Properties predicted by machine learning for known or invented materials (not simulated directly):

[an ML model of a dielectric-dependent hybrid + spin-orbit coupling] BaTi0.5Ge0.5O3/NaNbO3 on SrTiO3(001) (remark: this method failed a lab check): hole barrier from the first layer into the second = 0.21 eV
[ML-r2SCAN with HSE06 band edges] Ni2Ge/SiGe (001) Schottky contact (remark: this method failed a lab check): electron barrier = 0.70 eV
[ML-DFT-r2SCAN] film of Ca3V on a-Al2O3 (remark: a learned potential made the glass): unrelaxed work of separation = 2.89 J/m²
[ML-r2SCAN+rVV10] tin-calcium-tantalum amorphous alloy (82 at.% Sn, 12 at.% Ca and 6 at.% Ta, ρ = 2.525 g/cm³) (remark: a learned potential made the glass): formation energy = 0.07 eV/atom
[ML-r2SCAN+rVV10] BrCl6Cs3CuHg (Pm-3m), neutral Cl monovacancy (V(Cl)), Cl-rich: formation energy = 1.58 eV
[ML-DFT-r2SCAN] Ca2PdSn8 (P4/mmm): shear modulus = 19.4 GPa
[ML-DFT-r2SCAN] ordered Hf0.5Zr0.5AlMg (C2/m): plasma frequency = 3.29 eV
[ML-r2SCAN+D3] amorphous arsenic-tellurium (51 at.% As and 49 at.% Te) (remark: a learned potential made the glass): estimated gap without tail states = 1.03 eV
[ML-DFT-r2SCAN] Mo2N3Y (I-4m2): formation energy = -0.86 eV per atom
[ML-r2SCAN+rVV10 with HSE06 band edges] MgF2 (100)/NdN (100) interface (remark: 4f levels left out): valence offset (film less substrate) = -7.16 eV
[ML-r2SCAN+rVV10] amorphous titanium-germanium-arsenic (43 at.% Ti, 26 at.% Ge and 31 at.% As) (remark: a learned potential made the glass): Young's modulus = 91 GPa
[ML-DFT-r2SCAN] CoSn2/Ge (111) Schottky contact: interface energy = 0.59 J/m²
[ML-r2SCAN+rVV10] 1L Sb2Te3/Hf (0001) interface: unrelaxed work of separation = 3.56 J/m²
[ML-r2SCAN+rVV10] a-Zr-Zn-Ge-O (cation ratio Zr:Zn:Ge = 69:27:4) (remark: a learned potential made the glass): density = 5.50 g/cm³
[ML-r2SCAN+rVV10] Mn (P-3m1): estimated band gap = 0.00 eV
[ML-r2SCAN with HSE06's shift] amorphous Ba/Si/Sr-doped Bi2O3 (12 cation % Ba, 7 cation % Si and 3 cation % Sr) (remark: a learned potential made the glass; this method failed a lab check): estimated Tauc gap = 3.11 eV
[ML-r2SCAN+rVV10 with HSE06 band edges] Rb2CaH4 (001) contacted by NiSi2 (110) (remark: this method failed a lab check): electron barrier = 3.40 eV
[ML-r2SCAN and r2SCAN+rVV10] As6BaCa8 (R-3): electronic permittivity = 6.85
[ML-GW (G₀W₀@r2SCAN)] Au2HgS3SiTe (Cm): estimated band gap = 1.16 eV
[ML-DFT-r2SCAN] Ag10Ga3LaSrY2 (P3m1): formation energy = -0.29 eV per atom
[ML-r2SCAN+rVV10] C14H6YClN2O4 (P-1): shear modulus = 9.2 GPa
[an ML model of a dielectric-dependent hybrid + spin-orbit coupling] interface of β-Ga0.5Al1.5O3 with β-Ga2O3 on a (001) β-Al1.5In0.25Ga0.25O3 substrate (remark: this method failed a lab check): electron barrier from the first layer into the second = -1.35 eV
[ML-DFT-r2SCAN] TaRh3/Ge (111) Schottky contact: interface energy = 0.47 J/m²
[ML-DFT-r2SCAN] Hg2GeSe4 (I-42m): mean lattice thermal conductivity with one isotope of each element at 300 K by the Boltzmann equation in r2SCAN = 0.69 W/(m K)
[ML-DFT-r2SCAN] IrPtZr4 (P4/mcc): plasma frequency = 2.52 eV
[ML-DFT-r2SCAN] Ca2Pt3Zn5 (Cmc21): formation energy = -0.67 eV per atom
[ML-DFT-r2SCAN] NaNH2 (sodamide) (C2/c): estimated band gap = 2.64 eV
[ML-DFT-r2SCAN] Zr4MgY3N2 (R3m): resistivity at 300 K = 85 μΩ cm
[ML-r2SCAN with HSE06 band edges] Ta3B4 on AlN(000-1) (remark: this method failed a lab check): electron barrier = 2.17 eV
[ML-DFT-r2SCAN] VB/AlGaSb2 (110) Schottky contact: interface energy = 1.87 J/m²
[ML-DFT-r2SCAN] Co2FeGaO6 (P21), neutral O vacancy, O-rich: formation energy = 3.44 eV
[ML-r2SCAN+rVV10] PbPdTe (P3m1): shear modulus = 19.8 GPa